Values estimated by a neural network (not simulated directly)

According to ML-r2SCAN with HSE06 band edges, H at an interstitial site in magnesium metavanadate (C2/m) (remark: further charges may be stable) has a charge-state transition level (+/0) referenced to the VBM of 2.64 eV.